Machine-learning estimates, not calculations

Calculations on a silicon substitutional on zinc complexed with a fluorine interstitial defect in wurtzite ZnO [P6_3mc] with ML-predicted HSE06 yield a binding energy of the complex (Si_Zn (q = +2) + F_i (q = -1) ⇌ (Si_Zn–F_i) (q = +1), positive means attraction) of 1.07 eV.

With estimated HSE06, we obtain for an iron substitutional on aluminum complexed with a nitrogen-site vacancy in wurtzite AlN (remark: shallow levels aren't counted) a (+/0) level relative to the valence band maximum of 2.17 eV.

With ML-predicted HSE06, we obtain for Se on N's site next to interstitial K in h-BN [P63/mmc] (remark: shallow levels aren't counted) a (2+/0) level relative to the valence band maximum of 3.3 eV.

With ML-predicted HSE06, we obtain for an indium substitutional on gallium complexed with an arsenic interstitial in zinc-blende GaAs [F-43m] a binding energy of the complex (In_Ga (q = 0) + As_i (q = 0) ⇌ (In_Ga–As_i) (q = 0), positive means attraction) of 0.08 eV.

Calculations on an arsenic substitutional on oxygen complexed with a nitrogen-site vacancy in sinoite (Si2N2O) with surrogate HSE06 yield a binding energy of the complex (As_O (q = -1) + V_N (q = 0) ⇌ (As_O–V_N) (q = -1), positive means attraction) of 1.33 eV.

With ML-estimated HSE06, we obtain for a beryllium substitutional on gallium complexed with an oxygen interstitial defect in α-GaN a binding energy of the complex (Be_Ga (q = -1) + O_i (q = 0) ⇌ (Be_Ga–O_i) (q = -1), positive means attraction) of 0.73 eV.

Calculations on a nitrogen substitutional on oxygen complexed with a silicon substitutional on zinc in monoclinic indium gallium zinc oxide InGaZnO4 [P2/m] (an ordered alloy) with ML-estimated HSE06 (remark: shallow levels aren't counted) yield a (2+/+) level relative to the valence band maximum of 0.79 eV.

With ML-predicted HSE06, we obtain for a substitutional calcium impurity complexed with a carbon interstitial in cubic C [Fd-3m] (remark: shallow levels aren't counted) a (0/−) level relative to the valence band maximum of 2.98 eV.

With ML-estimated HSE06, we obtain for a barium substitutional on silicon complexed with a sodium interstitial defect in zircon-type HfSiO4 (remark: shallow levels aren't counted) a (−/3−) level relative to the valence band maximum of 6.89 eV.

With ML-HSE06, we obtain for a lutetium substitutional on hafnium complexed with a tellurium substitutional on oxygen in m-HfO2 (remark: shallow levels aren't counted) a (3+/+) level relative to the valence band maximum of 1.56 eV.

With surrogate HSE06, we obtain for migration of the gallium interstitial in rutile GeO2 (q = +3) a migration barrier of 0.28 eV.

With surrogate HSE06, we obtain for a titanium substitutional on hafnium complexed with a fluorine interstitial defect in monoclinic ordered Hf0.5Zr0.5O2 [Pc] (an ordered alloy) a binding energy of the complex (Ti_Hf (q = -2) + F_i (q = -1) ⇌ (Ti_Hf–F_i) (q = -3), positive means attraction) of 0.06 eV.